Learned estimates of DFT results for possibly hypothetical materials (not simulated directly)

We ran ML-DFT (r2SCAN) on orthorhombic lithium metagermanate [Cmc2_1] and found that its me* is 0.53 m_0.